- a-TaTiNbOx (Ta:Ti:Nb = 61:36:3): ML-r2SCAN with HSE06's shift (remark: a learned potential made the glass; this method failed a lab check) predicted Tauc optical gap 4.3 eV
- a-NbSiOx (Nb:Si = 67:33): ML-r2SCAN with HSE06's shift (remark: a learned potential made the glass; this method failed a lab check) predicted Tauc optical gap 4.4 eV